Q: What does ML-r2SCAN give for LaMgSrSbO₆ (Pc, No. 7)?
A: The estimated least direct gap with spin-orbit coupling is 4.6 eV.

Task: estimate the ML-HSE06 result for RbCs2ReO2 (Pnnm).
Answer: estimated least direct gap with spin-orbit coupling 2.1 eV

Task: estimate the ML-r2SCAN+rVV10 result for SbSiSe (P1̄, No. 2).
Answer: estimated least direct gap with spin-orbit coupling 0.9 eV

Q: What does ML-r2SCAN+rVV10 give for Bi₂GaLiRb₂ (Ibam, No. 72)?
A: The estimated least direct gap with spin-orbit coupling is 0.2 eV.

Task: estimate the ML-r2SCAN result for SnHgF₆ (R3, No. 146).
Answer: estimated least direct gap with spin-orbit coupling 3.0 eV

Task: estimate the ML-r2SCAN+rVV10 result for AlRb₄Si₂P₅ (R3m, No. 160).
Answer: estimated least direct gap with spin-orbit coupling 1.8 eV

Q: What does ML-r2SCAN give for Yb₂Ba₃O₅Te (P4/mmm, No. 123)?
A: The estimated least direct gap with spin-orbit coupling is 0.3 eV.

Q: What does ML-r2SCAN+rVV10 give for GaAu₂ScSe₄ (I222, No. 23)?
A: The estimated least direct gap with spin-orbit coupling is 1.6 eV.

Q: What does ML-r2SCAN give for Hf3MoN6 (Cmc21)?
A: The estimated least direct gap with spin-orbit coupling is 2.0 eV.

Task: estimate the ML-HSE06 result for Fe₃LaF₁₂ (R3̄c, No. 167).
Answer: estimated least direct gap with spin-orbit coupling 5.2 eV

Task: estimate the ML-r2SCAN+rVV10 result for Ce₃LaK₄S₈ (R3̄m, No. 166).
Answer: estimated least direct gap with spin-orbit coupling 0.8 eV

Q: What does ML-HSE06 give for MnYBa₃S₆ (R3̄c, No. 167)?
A: The estimated least direct gap with spin-orbit coupling is 1.0 eV.

Q: What does ML-HSE06 give for SnBiRbS₃ (P2₁/m, No. 11)?
A: The estimated least direct gap with spin-orbit coupling is 1.6 eV.

Q: What does ML-HSE06 give for NbLuBa₄O₈ (P3, No. 143)?
A: The estimated least direct gap with spin-orbit coupling is 4.4 eV.

Q: What does ML-r2SCAN+rVV10 give for BaB₂S₆ (Cmce, No. 64)?
A: The estimated least direct gap with spin-orbit coupling is 2.8 eV.

Q: What does ML-HSE06 give for K2CaMgBi2 (P-4m2)?
A: The estimated least direct gap with spin-orbit coupling is 0.7 eV.